Estimates for ideal, clean interfaces

compound; method; remark; separation work [J/m2]
copper germanium sulfide (010) [Cc] on TaRuSb(110) [F-43m]; ML-r2SCAN+rVV10; -; 2.01
TiGa3(112) [I4/mmm] on indium phosphate (010) [Cmcm]; ML-r2SCAN+rVV10; this method failed a lab check: work of separation; 1.28